Machine-learned estimates follow: all values approximate what the named method would give, and none is a calculation or measurement. Some random noise has been added.

Q: What is the ML-HSE06 total binding energy for a vacancy with two Ga and one N on neighbouring lattice sites in Si-I (remark: all defects neutral)? A: 5.13 eV.
Note that the ML-r2SCAN dopant segregation energy (best interface site relative to the semiconductor interior, negative if the interface is preferred) for the chlorine interstitial at the interface of ZrGe on Ge(110) (remark: an idealized interface) is -3.1 eV.
For the Ta_Ge–Niᵢ complex in Ge, ML-HSE06 gives the binding energy of the complex (positive means attraction) for neutral defects as 2.13 eV.
Based on ML-r2SCAN+rVV10, the relaxed film-substrate work of separation for a film of Cr(110) on TaC(110) with carbon impurities at 4.8e14 cm⁻² at the interface (remark: this method has passed no lab check, and failed one on pairs that react) is estimated at about 4.1 J/m^2.
The predicted relaxed separation work (lower of the values for leaving the impurity on the film or on the substrate) for Co(0001)/TaN-terminated Ta$_2$N($\bar{1}$2$\bar{1}$1) with boron at a dose of 4.9e14 cm^-2 between film and substrate (remark: not checked against measurements), using ML-r2SCAN, is 5.0 J/m^2.
The short answer is that the ML-r2SCAN segregation energy (dopant energy at the best interface site minus that inside the semiconductor) for the molybdenum interstitial sitting between the Mo film and the Si(100) surface (remark: an idealized interface) is about -2.6 eV.
For reference, the ML-HSE06 binding energy of the complex (> 0 is attractive) for neutral pair from neutral constituents for a nitrogen–hafnium defect pair (N_Si–Hf_i) in diamond cubic Si (No. 227) is about 3.18 eV.
The predicted energy of segregation (dopant at the optimal interface site minus dopant in the semiconductor) for the Cr$_3$Si/Si(110) heterointerface hosting one nitrogen atom in place of a host Si atom (remark: an idealized interface), using ML-r2SCAN, is about -3.3 eV.
Within the ML-r2SCAN approximation, the interfacial segregation energy for MnSi (FeSi type) on Ge(100) with substitutional tellurium at the interface (remark: an idealized interface) takes the value -2.4 eV.
